ML estimates for real and hypothetical materials (not calculations):

[ML-r2SCAN+rVV10] amorphous B23N63H9C5 (2.928 g/cc) (remark: a learned potential made the glass): energy of formation ΔEf = -0.40 eV/atom
[ML-HSE06 hybrid DFT] AuAsO4 (space group C2/c, #15), N atom occupying an O lattice site (N_{O}) (remark: further charges may be stable): ε(+/0) − Ev = 0.68 eV